# Approximate values from a learned model for materials that may not exist

a (2-1-12)-oriented NpPtCaO6 surface in P-31c, no. 163 was studied in ML-DFT-r2SCAN, where its ΔE_ads(H2O) at the r²SCAN level equals -1.33 eV.

The (010) surface of AlZr3Si2Te3 in Pmmn was studied in ML-DFT-r2SCAN, where its sulfur adsorption energy calculated with the r²SCAN functional equals 0.19 eV.

a (001)-oriented Pt4Co2U3 surface in P-1, no. 2 was studied in ML-RPBE, where its Ead of N using RPBE equals -1.05 eV.

The (100) surface of Ta2CrFeC3 in P-1 was studied in ML-RPBE, where its E_ads of CH3 (RPBE) equals 0.41 eV.

Within an ML model of the study of adsorption in HSE06 (starting from r2SCAN+rVV10's structures), a (001)-oriented La10S19 surface in P42/n, no. 86 is found to have a S adsorption energy (HSE06) of 0.34 eV.

Within an ML model of the study of adsorption in HSE06+D4 (starting from r2SCAN's structures), a (100)-oriented Y2LaSi3 surface in Cmcm, no. 63 is found to have a HSE06+D4 adsorption energy of hydrogen of -0.76 eV.

The (110) surface of Dy3Ga5O12 in Ia-3d was studied in ML-RPBE, where its E_ads of CO (RPBE) equals -0.83 eV.

Within ML-RPBE, the (0001) surface of CrFeIr in P-6m2 is found to have an E_ads of CO (RPBE) of -1.74 eV.

Within ML-BEEF-vdW, on RPBE's structures, the (001) surface of Zr2Sb in C2/m is found to have a BEEF-vdW chlorine adsorption energy E_ads of -2.53 eV.

a (010)-oriented In4Rh5Li surface in C2/m, no. 12 was studied in ML-RPBE, where its Ead of N using RPBE equals 0.35 eV.

Within an ML model of the study of adsorption in HSE06 (starting from r2SCAN's structures), a (115)-oriented La3Ge14Ca2 surface in Amm2, no. 38 is found to have an O adsorption energy (HSE06) of -1.04 eV.

a (010)-oriented HfNi2Ge surface in Cm, no. 8 was studied in ML-RPBE, where its E_ads of OH (RPBE) equals -1.60 eV.

a (010)-oriented Ti3ZrN3 surface in Cm, no. 8 was studied in ML-RPBE, where its Ead of H using RPBE equals -0.71 eV.

Within an ML model of the study of adsorption in HSE06+D4 (starting from r2SCAN+rVV10's structures), the (10-1) surface of Mg2TiO4 in C2 is found to have a CO adsorption energy (HSE06+D4) of -0.67 eV.

a (001)-oriented IrMoLa surface in P4/nmm, no. 129 was studied in ML-RPBE, where its E_ads of OH (RPBE) equals -1.50 eV.

Within ML-RPBE, the (001) surface of Sr2Al2O5 in P21/c is found to have an Ead of H using RPBE of 1.01 eV.